Estimated by a model fitted to DFT

Task: estimate the ML-estimated hybrid DFT (HSE06) result for a vanadium interstitial defect paired with an In dopant on a Hf site in monoclinic HfO<sub>2</sub>.
Answer: binding energy (positive = bound) for In<sub>Hf</sub><sup>-1</sup> + vanadium<sub>i</sub><sup>-2</sup> ⇌ (In<sub>Hf</sub>-vanadium<sub>i</sub>)<sup>-3</sup> 0.21 eV

Q: What does ML-estimated r2SCAN give for vacancy-mediated Cu_C (V_C partner) in the +1 charge state in SiC (3C)?
A: The kinetic barrier to long-range diffusion is 4.43 eV.